Machine-learning estimates for known or invented materials.

When C2H6MnO6V2 (P-1) is calculated with ML-r2SCAN+rVV10 shifted to the HSE06 gap, the photon energy at which the direct absorption coefficient reaches 1 μm⁻¹ is 3.12 eV.
We ran ML-r2SCAN shifted to the HSE06 gap on Ni<sub>2</sub>NF (I4<sub>1</sub>/amd, No. 141) and found that its photon energy at which the direct absorption coefficient reaches 1 μm⁻¹ is 2.71 eV.
We ran ML-r2SCAN+rVV10 shifted to the HSE06 gap on C<sub>16</sub>H<sub>14</sub>N<sub>2</sub>Te<sub>3</sub> (P-1, No. 2) and found that its photon energy at which the direct absorption coefficient reaches 1 μm⁻¹ is 2.21 eV.
We ran ML-r2SCAN+U shifted to the HSE06 gap on CoMnMgGeO<sub>8</sub> (Pmc2<sub>1</sub>, No. 26) and found that its photon energy at which the direct absorption coefficient reaches 1 μm⁻¹ is 2.44 eV.
When Y<sub>2</sub>Na<sub>2</sub>TeS<sub>3</sub> (P3m1, No. 156) is calculated with ML-r2SCAN+rVV10 shifted to the HSE06 gap, the photon energy at which the direct absorption coefficient reaches 1 μm⁻¹ is 2.91 eV.
When In<sub>2</sub>OCl<sub>3</sub> (C2/m, No. 12) is calculated with ML-r2SCAN+rVV10 shifted to the HSE06 gap, the photon energy at which the direct absorption coefficient reaches 1 μm⁻¹ is 3.27 eV.
When Fe<sub>2</sub>InNp<sub>3</sub>Na<sub>3</sub>N<sub>9</sub> (P-1, No. 2) is calculated with ML-r2SCAN shifted to the HSE06 gap, the photon energy at which the direct absorption coefficient reaches 1 μm⁻¹ is 1.71 eV.
When CeKSe<sub>4</sub> (P4/nbm, No. 125) is calculated with ML-r2SCAN+rVV10 shifted to the HSE06 gap, the photon energy at which the direct absorption coefficient reaches 1 μm⁻¹ is 2.48 eV.
We ran ML-r2SCAN shifted to the HSE06 gap on SrCaO<sub>2</sub> (P4/nmm, No. 129) and found that its photon energy at which the direct absorption coefficient reaches 1 μm⁻¹ is 5.09 eV.
When PaOSBr (R3m) is calculated with ML-r2SCAN+rVV10 shifted to the HSE06 gap, the photon energy at which the direct absorption coefficient reaches 1 μm⁻¹ is 2.60 eV.
We ran ML-r2SCAN shifted to the HSE06 gap on IrNaSiSe<sub>4</sub> (Pbam, No. 55) and found that its photon energy at which the direct absorption coefficient reaches 1 μm⁻¹ is 2.44 eV.
When VCoGeAsO7 (P21/m) is calculated with ML-r2SCAN+U shifted to the HSE06 gap, the photon energy at which the direct absorption coefficient reaches 1 μm⁻¹ is 3.42 eV.
When CuAuAs2S4 (Fmm2) is calculated with ML-r2SCAN shifted to the HSE06 gap, the photon energy at which the direct absorption coefficient reaches 1 μm⁻¹ is 1.68 eV.
We ran ML-r2SCAN+rVV10 shifted to the HSE06 gap on C<sub>12</sub>H<sub>9</sub>Cl<sub>2</sub>SnN<sub>3</sub>O (Cc, No. 9) and found that its photon energy at which the direct absorption coefficient reaches 1 μm⁻¹ is 3.36 eV.
When KSr3TaO6 (R-3c) is calculated with ML-r2SCAN shifted to the HSE06 gap, the photon energy at which the direct absorption coefficient reaches 1 μm⁻¹ is 5.55 eV.
When FrBaCoF6 (Imma) is calculated with ML-r2SCAN+U shifted to the HSE06 gap, the photon energy at which the direct absorption coefficient reaches 1 μm⁻¹ is 4.12 eV.
We ran ML-r2SCAN+rVV10 shifted to the HSE06 gap on Ge13As2H20C13S4O2 (P-1) and found that its photon energy at which the direct absorption coefficient reaches 1 μm⁻¹ is 2.93 eV.
When YLa<sub>3</sub>K<sub>4</sub>S<sub>8</sub> (R-3m, No. 166) is calculated with ML-r2SCAN+rVV10 shifted to the HSE06 gap, the photon energy at which the direct absorption coefficient reaches 1 μm⁻¹ is 3.68 eV.
We ran ML-r2SCAN shifted to the HSE06 gap on IrLi<sub>3</sub>F<sub>6</sub> (P2<sub>1</sub>/c, No. 14) and found that its photon energy at which the direct absorption coefficient reaches 1 μm⁻¹ is 5.09 eV.
When C<sub>10</sub>H<sub>9</sub>PO (P2<sub>1</sub>, No. 4) is calculated with ML-r2SCAN+rVV10 shifted to the HSE06 gap, the photon energy at which the direct absorption coefficient reaches 1 μm⁻¹ is 4.23 eV.
We ran ML-r2SCAN+U shifted to the HSE06 gap on NiPoAsO<sub>6</sub> (P4<sub>2</sub>nm, No. 102) and found that its photon energy at which the direct absorption coefficient reaches 1 μm⁻¹ is 1.24 eV.
We ran ML-r2SCAN shifted to the HSE06 gap on KBe2PH2 (Cmcm) and found that its photon energy at which the direct absorption coefficient reaches 1 μm⁻¹ is 4.09 eV.
When SnAg<sub>2</sub>Te<sub>3</sub>O<sub>12</sub> (Pnma, No. 62) is calculated with ML-r2SCAN shifted to the HSE06 gap, the photon energy at which the direct absorption coefficient reaches 1 μm⁻¹ is 2.22 eV.
We ran ML-r2SCAN+U shifted to the HSE06 gap on BaZnCo(PO4)2 (P-1) and found that its photon energy at which the direct absorption coefficient reaches 1 μm⁻¹ is 5.06 eV.